{"compound": "Sc4Mn3GaAg8", "space_group": "No. 128", "method": "ML-r²SCAN", "solar-weighted absorptance of an optically thick sample [%]": 40.1}
{"compound": "Ca2NiAg", "space_group": "No. 11", "method": "ML-r²SCAN", "solar-weighted absorptance of an optically thick sample [%]": 38.9}
{"compound": "Sc6Sn5Rh2Au", "space_group": "No. 71", "method": "ML-r²SCAN", "solar-weighted absorptance of an optically thick sample [%]": 47.5}
{"compound": "ScZrCo2", "space_group": "No. 225", "method": "ML-r²SCAN", "solar-weighted absorptance of an optically thick sample [%]": 49.7}